Estimates for ideal, clean interfaces

Within ML-r2SCAN+rVV10, cadmium tin phosphide (110) grown on AlInAs₂(100) [zincblende (110)] is found to have a work of separation of 1.77 J/m².
ScAlN₂(110) [wurtzite (10-10)] grown on silver oxide (110) was studied in ML-r2SCAN+rVV10, where its work of separation equals 2.04 J/m².
lanthanum copper oxyselenide (100) grown on RbErS₂(101̄4) was studied in ML-r2SCAN+rVV10, where its work of separation equals 0.97 J/m².
Mo₃Ge(100) grown on SrAg₅(0001) was studied in ML-r2SCAN+rVV10, where its work of separation equals 2.47 J/m².
Within ML-r2SCAN+rVV10, Fm-3m Co2MnSn(100) on Pm-3m PdCu3(110) is found to have a work of separation of 3.77 J/m².
TaNi₂(112) grown on magnesium metavanadate (001) was studied in ML-r2SCAN+rVV10 (remark: this method failed a lab check: work of separation), where its work of separation equals 2.63 J/m².
SRO(100) grown on titanium diboride (0001) was studied in ML-r2SCAN+rVV10, where its work of separation equals 4.17 J/m².
trititanium aluminide (0001) grown on Co₂MnAl(110) was studied in ML-r2SCAN+rVV10, where its work of separation equals 4.46 J/m².